ML estimates for known or invented materials (not simulated directly):

Within ML-r²SCAN+rVV10, ML GeS supported on Ag(111) is found to have a Wad (unrelaxed) of 0.81 J m⁻².